At the ML-r2SCAN+U shifted to the HSE06 gap level, CaNiVO(AsO4)2 in Pnma shows an optical birefringence at 589 nm of 0.086.
At the ML-r2SCAN+U level, Nb2Cr4O9 (niobium chromium oxide) in F222 shows an optical birefringence at 589 nm of 0.32.
At the ML-r2SCAN shifted to the HSE06 gap level, KPtPaS3 in Cmcm shows an optical birefringence at 589 nm of 1.38.
According to ML-r2SCAN shifted to the HSE06 gap, La4YErSe8BrCl in P-1 has an optical birefringence at 589 nm of 0.088.
At the ML-r2SCAN shifted to the HSE06 gap + spin-orbit coupling level, CsAtBr2 in R-3m shows an optical birefringence at 589 nm of 0.91.
At the ML-r2SCAN+rVV10 shifted to the HSE06 gap level, H11C8S2Br2N3O2 in C2 shows an optical birefringence at 589 nm of 0.35.
At the ML-r2SCAN+rVV10 shifted to the HSE06 gap level, C28H26F2O4Ti in Pc shows an optical birefringence at 589 nm of 0.205.
According to ML-r2SCAN shifted to the HSE06 gap, KMnPuO6 (potassium manganese plutonium oxide) in P312 has an optical birefringence at 589 nm of 0.48.
At the ML-r2SCAN+U level, Mo2As4O9 in Pbcn shows an optical birefringence at 589 nm of 0.100.
According to ML-r2SCAN shifted to the HSE06 gap, Rb2Ca2MgF8 (rubidium calcium magnesium fluoride) in Pnma has an optical birefringence at 589 nm of 0.0036.
According to ML-r2SCAN+rVV10 shifted to the HSE06 gap, TlSbBr6 in C2/m has an optical birefringence at 589 nm of 0.199.
At the ML-r2SCAN+U shifted to the HSE06 gap level, AgMnInF6 (silver manganese indium fluoride) in P42nm shows an optical birefringence at 589 nm of 0.0167.
According to ML-r2SCAN+rVV10 shifted to the HSE06 gap, Na5In4As2S5Cl3 in I41md has an optical birefringence at 589 nm of 0.167.
At the ML-r2SCAN+rVV10 shifted to the HSE06 gap level, AcSeF in P-6m2 shows an optical birefringence at 589 nm of 0.093.
According to ML-r2SCAN shifted to the HSE06 gap, CsNO3 in Cmcm has an optical birefringence at 589 nm of 0.177.
According to ML-r2SCAN+rVV10 shifted to the HSE06 gap, Na2ScNpO4 (sodium scandium neptunium oxide) in P2/m has an optical birefringence at 589 nm of 0.87.
At the ML-r2SCAN shifted to the HSE06 gap level, Ca3Y2Mg3S12 (calcium yttrium magnesium sulfide) in Pc shows an optical birefringence at 589 nm of 0.192.
According to ML-r2SCAN shifted to the HSE06 gap, NdSnRuO6 in P-31c has an optical birefringence at 589 nm of 0.167.
According to ML-r2SCAN+rVV10 shifted to the HSE06 gap, C7H8CaO7 in P3221 has an optical birefringence at 589 nm of 0.164.
At the ML-r2SCAN+rVV10 shifted to the HSE06 gap level, C3H5F3O8 in Cmc21 shows an optical birefringence at 589 nm of 0.102.
According to ML-r2SCAN+rVV10 shifted to the HSE06 gap, C18H18ClTlN in P-1 has an optical birefringence at 589 nm of 0.29.
According to ML-r2SCAN shifted to the HSE06 gap, Cs2BaNb2O7 (cesium barium niobium oxide) in C2/m has an optical birefringence at 589 nm of 0.077.
At the ML-r2SCAN shifted to the HSE06 gap level, ZnBeP2ON4 in R3 shows an optical birefringence at 589 nm of 0.045.
At the ML-r2SCAN+rVV10 shifted to the HSE06 gap level, CuSi4O8N2Cl in P21/m shows an optical birefringence at 589 nm of 0.123.